According to ML-r2SCAN+rVV10, non-crystalline B₀.₈₈Zr₀.₁₂OxNy (N/(N+O) = 0.08) (remark: a learned potential made the glass) has a material density of 2.44 g/cm^3.
At the ML-r2SCAN+rVV10 level, Si0.68Zr0.32Ox glass (remark: a learned potential made the glass) shows a material density of 3.11 g/cm^3.
At the ML-r2SCAN+rVV10 level, amorphous Ti64La28Nb8 oxide (remark: a learned potential made the glass) shows a material density of 4.82 g/cm^3.
According to ML-r2SCAN+rVV10, TeHfOx glass (Te:Hf = 87:13) (remark: a learned potential made the glass) has a material density of 5.91 g/cm^3.
According to ML-r2SCAN+rVV10, amorphous Sb68Sr27Mg5 oxide (remark: a learned potential made the glass) has a material density of 5.29 g/cm^3.
According to ML-r²SCAN, Pd0.83Au0.13Ti0.04 glass (remark: a learned potential made the glass) has a material density of 10.67 g/cm^3.
According to ML-r2SCAN+rVV10, hafnium barium aluminum oxynitride glass (Hf0.8Ba0.11Al0.09O0.792N0.702) (remark: a learned potential made the glass) has a material density of 8.82 g/cm^3.
At the ML-r2SCAN+rVV10 level, In0.7Sr0.14Si0.12Zn0.04O1.47 glass (remark: a learned potential made the glass) shows a material density of 5.97 g/cm^3.
At the ML-r2SCAN+rVV10 level, In0.38S0.29Se0.18Te0.15 glass (remark: a learned potential made the glass) shows a material density of 5.14 g/cm^3.
According to ML-r2SCAN+rVV10, Sn0.54Nb0.46O2.23 glass (remark: a learned potential made the glass) has a material density of 5.51 g/cm^3.
According to ML-r2SCAN+rVV10, Sr0.33Al0.32Ti0.24Y0.11O1.46 glass (remark: a learned potential made the glass) has a material density of 3.95 g/cm^3.
According to ML-r²SCAN, Fe0.67Sr0.2B0.13 glass (remark: a learned potential made the glass) has a material density of 5.50 g/cm^3.
According to ML-r2SCAN+rVV10, Sb0.39Se0.39Zr0.22 glass (remark: a learned potential made the glass) has a material density of 5.62 g/cm^3.
According to ML-r2SCAN+rVV10, amorphous Zn40Si31Ag16Al13 oxide (remark: a learned potential made the glass) has a material density of 4.29 g/cm^3.
At the ML-r2SCAN+rVV10 level, amorphous Fe87Y13 oxide (remark: a learned potential made the glass) shows a material density of 5.26 g/cm^3.
According to ML-r2SCAN+rVV10, Ge0.33Si0.23Te0.23Se0.21 glass (remark: a learned potential made the glass) has a material density of 4.49 g/cm^3.
According to ML-r2SCAN+rVV10, zirconium hafnium strontium oxynitride glass (Zr0.65Hf0.24Sr0.11O0.83N0.707) (remark: a learned potential made the glass) has a material density of 6.41 g/cm^3.
At the ML-r²SCAN level, Ni0.58Zr0.42 glass (remark: a learned potential made the glass) shows a material density of 7.79 g/cm^3.
According to ML-r2SCAN+rVV10, amorphous Ge47As17S21Se15 (remark: a learned potential made the glass) has a material density of 4.40 g/cm^3.
At the ML-r2SCAN+rVV10 level, amorphous Si59W37P4 oxynitride with 12% N (remark: a learned potential made the glass) shows a material density of 4.03 g/cm^3.
At the ML-r2SCAN+rVV10 level, Ge0.42S0.42Te0.16 glass (remark: a learned potential made the glass) shows a material density of 3.92 g/cm^3.
At the ML-r2SCAN+rVV10 level, amorphous Hf55Sc23La22 oxide (remark: a learned potential made the glass) shows a material density of 7.57 g/cm^3.
According to ML-r2SCAN+rVV10, Si0.52P0.27B0.17Ge0.04O2.05 glass (remark: a learned potential made the glass) has a material density of 2.33 g/cm^3.
According to ML-r2SCAN+rVV10, non-crystalline La₂O₃/In₂O₃/B₂O₃-doped SiO₂ (5.7 mol% La₂O₃, 5.1 mol% In₂O₃ and 3.4 mol% B₂O₃) (remark: a learned potential made the glass) has a material density of 3.02 g/cm^3.